Estimates, from a fitted model

Columns: ML-estimated average volume per atom [Å³]; ML-estimated thermal conductivity k [W/(m K)]
CuH6C10N2Cl2O4 12.05, 2.31
FeKCs2F6 18.56, 1.38
CoTl6Cl8 (Fm-3m, No. 225) 29.8, 0.455
Ti4Ta2H10Cl8O3 15.42, 1.82
HgSmO3 14.99, 2.31
NaAl0.12B2.88P2S10 21.7, 2.14
NaAsH3C2N3O4 11.02, 1.58
TmCu2LiP2H2O10 10.36, 2.48